These calculated values have been blurred a little, so none is exact.

Method: approximate HSE06; property: metastable E(3+/2+) - E_VBM; structure: a carbon substitutional on oxygen adjacent to an iron substitutional on gallium in β-Ga2O3; value: 2.80 eV.
Method: approximate HSE06; property: metastable E(0/-) - E_VBM; structure: a lanthanum substitutional on hafnium adjacent to an yttrium substitutional on hafnium in HfZrO4 (Pc, No. 7, an ordered alloy); value: about 1.69 eV.
At the approximate HSE06 level, the metastable E(+/0) - E_VBM for an arsenic substitutional on germanium adjacent to a silicon substitutional on germanium in rutile GeO2 (P4_2/mnm, No. 136) is about 4.07 eV.
Note on a nitrogen substitutional on oxygen adjacent to an oxygen-site vacancy in HfZrO4 (Pc, No. 7, an ordered alloy) (remark: a level of N_O–v_O may be missing): metastable E(2+/+) - E_VBM with approximate r2SCAN is about 0.8 eV.
The approximate r2SCAN metastable E(2-/3-) - E_VBM for a zinc substitutional on aluminum adjacent to a zirconium substitutional on aluminum in α-Al2O3 (R-3c, No. 167) (remark: Zn_Al–Zr_Al(-3) has rearranged away from the named sites; some electrons of Zn_Al–Zr_Al(-3) may be the host's own) is 6.56 eV.
Entry for a magnesium substitutional on boron adjacent to a magnesium substitutional on boron in h-BN (remark: Mg_B–Mg_B can rearrange into a lower defect): approximate r2SCAN metastable E(0/-) - E_VBM = about 3.12 eV.
For the metastable E(2+/+) - E_VBM of a lanthanum substitutional on zirconium adjacent to a lanthanum substitutional on zirconium in monoclinic ZrO2 (remark: the host may rearrange around La_Zr–La_Zr(+2)), approximate HSE06 yields 0.6 eV.
Going by approximate HSE06, the metastable E(4+/3+) - E_VBM for a magnesium substitutional on hafnium adjacent to a sulfur substitutional on oxygen in monoclinic HfO2 (remark: Mg_Hf–S_O(+4) may not be converged) should be 1.86 eV.
For an aluminum substitutional on hafnium adjacent to a magnesium substitutional on hafnium in ferroelectric orthorhombic HfO2 (remark: the host may rearrange around Al_Hf–Mg_Hf(-1)), the metastable E(-/2-) - E_VBM expected from approximate HSE06 is 1.99 eV.
Note that the approximate r2SCAN metastable E(3+/2+) - E_VBM for Al on Ga's site next to interstitial Ga in wurtzite GaN (P63mc) (remark: Al_Ga–Ga_i(+3) has rearranged away from the named sites) is about 1.8 eV.
System: a nitrogen substitutional on oxygen adjacent to a nitrogen substitutional on oxygen in θ-Al2O3; functional: approximate HSE06; metastable E(2+/+) - E_VBM: 1.76 eV.
For a system consisting of Mg on Zn's site next to N on O's site in InGaZnO4 (P2/m, an ordered alloy), the approximate r2SCAN metastable E(3+/2+) - E_VBM is about -0.33 eV.
When a carbon substitutional on oxygen in o-HfO2 (Pca2_1, No. 29) is treated with approximate HSE06, the metastable E(+/0) - E_VBM is 3.1 eV.
The table lists the approximate HSE06 metastable E(3+/2+) - E_VBM for a sulfur substitutional on carbon adjacent to interstitial fluorine in 4H-SiC (P6_3mc, No. 186) as about 0.95 eV.
Property: metastable E(5+/4+) - E_VBM; system: a sulfur substitutional on oxygen adjacent to a scandium substitutional on hafnium in baddeleyite-type HfO2 (remark: S_O–Sc_Hf(+5) may not be converged; a level of S_O–Sc_Hf may be missing); approximate r2SCAN value: about 1.04 eV.
System: Si on Hf's site next to Sr on Hf's site in HfO2 (Pca21); functional: approximate r2SCAN; metastable E(-/2-) - E_VBM: 0.9 eV.
Approximate HSE06 predicts the metastable E(0/-) - E_VBM for a fluorine substitutional on oxygen adjacent to a lanthanum substitutional on zirconium in HfZrO4 (Pc, No. 7, an ordered alloy) to be about 5.78 eV.
For a system consisting of Al on La's site next to N on O's site in hexagonal La2O3 (P-3m1), the approximate PBE0 metastable E(2+/+) - E_VBM is about 3.23 eV.
